Ag2CdGeTeSe3 (Cm), Mo on Te's site, in the growth that favours it most by ML-r2SCAN+rVV10 with HSE06 band edges (remark: further charges may be stable) → formation energy (EF = Eg/2) 3.59 eV
Cu1 In1 Se4 Sn1 (I-4), vanadium interstitial by an ML model of the study of a defect (r2SCAN, against HSE06's band edges) (remark: further charges may be stable) → E_form (mid-gap Fermi level, growth conditions favoring the defect) 1.75 eV
Na2 Np1 S6 Sc2 (C2/m), vacancy on the sulfur sublattice, at the chemical potential limit most favorable to the defect by ML-r2SCAN+rVV10 with HSE06 band edges (remark: further charges may be stable) → formation energy (EF = Eg/2) 1.36 eV
Ge5Si11 (P1), B on Ge's site, in the growth that favours it most by ML-r2SCAN with HSE06 band edges (remark: further charges may be stable) → formation energy (EF = Eg/2) 0.60 eV
YScO3 (Pnma), interstitial Y, in the growth that favours it most by ML-r2SCAN with HSE06 band edges (remark: further charges may be stable) → formation energy (EF = Eg/2) 3.01 eV
Pt2 Si1 Sn1 Ti2 (Pm), substitutional boron impurity at the silicon site, at the chemical potential limit most favorable to the defect by ML-r2SCAN with HSE06 band edges (remark: further charges may be stable) → formation energy (EF = Eg/2) 2.69 eV
Al2 Cu2 S3 Te1 (C2), substitutional fluorine impurity at the tellurium site, at the chemical potential limit most favorable to the defect by ML-r2SCAN with HSE06 band edges (remark: further charges may be stable) → formation energy (EF = Eg/2) 1.81 eV
As2 Cd1 Ge1 (I-42d), hydrogen interstitial by an ML model of the study of a defect (r2SCAN, against HSE06's band edges) (remark: further charges may be stable) → E_form (mid-gap Fermi level, growth conditions favoring the defect) 1.31 eV
Mg8 N6 Zn1 (P63/mcm), substitutional boron impurity at the nitrogen site by an ML model of the study of a defect (r2SCAN, against HSE06's band edges) (remark: further charges may be stable) → E_form (mid-gap Fermi level, growth conditions favoring the defect) 5.38 eV
chalcopyrite ZnGeN2, nitrogen interstitial, at the chemical potential limit most favorable to the defect by ML-r2SCAN with HSE06 band edges (remark: further charges may be stable) → formation energy (EF = Eg/2) 5.01 eV
N1 Sc1 (R3m), vacancy on the nitrogen sublattice by an ML model of the study of a defect (r2SCAN, against HSE06's band edges) (remark: further charges may be stable) → E_form (mid-gap Fermi level, growth conditions favoring the defect) -1.07 eV
Dy2 O3 (C2/m), substitutional iron impurity at the dysprosium site, at the chemical potential limit most favorable to the defect by ML-r2SCAN with HSE06 band edges (remark: further charges may be stable) → formation energy (EF = Eg/2) 1.24 eV